ML-r2SCAN meta-GGA gives the (111) spiroffite-type Co$_{2}$Te$_{3}$O$_{8}$ surface a VBM depth below vacuum of 4.89 eV.

ML-GW (G0W0@r2SCAN) predicts that tetragonal CdBeS$_{2}$ (#122) has a predicted E$_{g}$ of 4.06 eV.

ML-r2SCAN meta-GGA predicts that NbGe$_{2}$ deposited on β-Ga$_{2}$O$_{3}$(001) has a γ$_{int}$ of 1.46 J m⁻².

ML-r2SCAN meta-GGA gives a neutral missing Co atom in tetragonal Sc$_{5}$Co$_{4}$Zn (#123) (Co-rich) a ΔE$_{f}$ of 1.06 eV.

ML-r2SCAN with HSE06's shift predicts that amorphous Hf$_{0.53}$Al$_{0.42}$Zr$_{0.05}$O$_{1.79}$ (remark: a learned potential made the glass; this method failed a lab check) has a predicted Tauc gap of 5.60 eV.

ML-r2SCAN meta-GGA gives tetragonal Ba$_{2}$SrTa$_{2}$O$_{5}$N$_{2}$ (#139) a hole effective mass m$_{h}$* of 0.64 m_e.

ML-r2SCAN meta-GGA gives hexagonal Zn$_{3}$MoO$_{5}$ (#194) a predicted E$_{g}$ of 0.03 eV.

ML-r2SCAN+rVV10 predicts that 1L-Bi$_{2}$Te$_{3}$/Os(0001) has an unrelaxed separation energy per unit area of 1.92 J m⁻².

ML-r2SCAN+rVV10 with HSE06 band edges predicts that the cubic HfRu(100)/tetragonal ScPO$_{4}$(110) interface (remark: this method failed a lab check) has an E$_{c}$ − E$_{F}$ at the interface of 1.52 eV.

ML-r2SCAN meta-GGA predicts that one indium and one zirconium atom with their lattice sites swapped in rhombohedral ZrCo$_{9}$In$_{2}$ (#166) (charge: 0) has a defect formation energy E$_{form}$ of a closely spaced antisite pair of 0.24 eV.

ML-r2SCAN with HSE06 band edges gives N on the O site in tetragonal Sr$_{3}$HfO$_{5}$ (#130) (growth conditions most conducive to defect formation) (remark: further charges may be stable) a formation energy (E$_{F}$ = E$_{g}$/2) of 1.23 eV.

ML-r2SCAN+rVV10 gives tetragonal RbCl$_{2}$F (#123) an electron band mass of 0.80 m_e.

ML-r2SCAN with HSE06 band edges predicts that VNi$_{3}$ deposited on CdZnTe$_{2}$(110) (remark: this method failed a lab check) has an E$_{c}$ − E$_{F}$ at the interface of 0.41 eV.

ML-r2SCAN and HSE06 predicts that Rb2MgCdF6 (P4/mmm) has a static dielectric constant κ of 7.5.

ML-r2SCAN meta-GGA gives the (131) monoclinic NaCr$_{5}$C$_{9}$Se$_{8}$ surface (#12) a surface energy γ of 0.41 J m⁻².

ML-r2SCAN meta-GGA predicts that tetragonal Ru$_{4}$MnCu$_{5}$ (#123) has a shear modulus of elasticity of 82 GPa.

ML-r2SCAN meta-GGA predicts that amorphous Al$_{0.6}$Mg$_{0.22}$Si$_{0.18}$O$_{1.48}$ (remark: a learned potential made the glass) has an energy of formation per atom of -3.04 eV atom⁻¹.

ML-r2SCAN+rVV10 gives Pt3Sn(111) on Mo2C(101) (ζ-Fe2N structure) (remark: this method failed a lab check) a W$_{sep}$ of 3.57 J m⁻².

ML-r2SCAN meta-GGA gives the (010) orthorhombic RhAsSe surface (#29) a VBM depth below vacuum of 5.42 eV.

ML-r2SCAN with HSE06 band edges predicts that HfNi$_{2}$Si$_{2}$ deposited on GaAs(100) (remark: this method failed a lab check) has an E$_{c}$ − E$_{F}$ at the interface of 0.71 eV.

ML-r2SCAN+rVV10 predicts that amorphous Te72Si28 oxide (remark: a learned potential made the glass) has a mass density (ρ) of 4.82 g/cc.

ML-r2SCAN meta-GGA gives dilute-limit In incorporation in cubic Pt (#225) a heat of solution with respect to the pure elemental solute of -1.69 eV.

ML-r2SCAN meta-GGA gives tetragonal Sc$_{3}$CNi$_{4}$ (#139) a ΔE$_{f}$ of -0.40 eV atom⁻¹.

ML-r2SCAN+rVV10 gives amorphous B74C26 at 2.223 g/cm³ (remark: a learned potential made the glass) a ΔE$_{form}$ of 0.32 eV atom⁻¹.

ML-r2SCAN+rVV10 gives amorphous Mg$_{0.58}$La$_{0.3}$Hf$_{0.12}$O$_{1.27}$ (remark: a learned potential made the glass) a Young's modulus of 106 GPa.

ML-r2SCAN+U gives Mn2Ga2O5 (P31m) a shear modulus of elasticity of 43.3 GPa.

ML-HSE06 hybrid DFT gives monoclinic Al$_{2}$Ti$_{3}$Ta$_{2}$O$_{12}$ (#5) (remark: without LO-TO splitting) a highest Γ-point phonon frequency of 853 cm^-1.

ML-r2SCAN with hybrid band edges gives a-AlO$_{0.33}$N$_{0.78}$ on top of InP (remark: a learned potential made the glass; this method failed a lab check) an E$_{c}$(Al$_{1}$O$_{0.33}$N$_{0.78}$) - E$_{c}$(InP) of 1.92 eV.

ML-HSE06 hybrid DFT gives rhombohedral BaCa$_{4}$Al$_{2}$PbO$_{12}$ (#146) an optical dielectric constant of 3.75.

ML-r2SCAN meta-GGA gives rhombohedral CsCrAs$_{2}$Se$_{7}$ (#166) a hole effective mass m$_{h}$* of 1.97 m_e.

ML-r2SCAN+D3 gives amorphous Ga$_{0.08}$Ge$_{0.4}$Sb$_{0.17}$Se$_{0.35}$ (remark: a learned potential made the glass) an energy of formation per atom of -0.11 eV atom⁻¹.

an ML model of the study of adsorption in HSE06+D4 (starting from r2SCAN+rVV10's structures) predicts that the (110) cubic Al$_{4}$As$_{3}$P surface (#215) has a sulfur adsorption energy E$_{ads}$ at the HSE06-D4 level of -0.38 eV.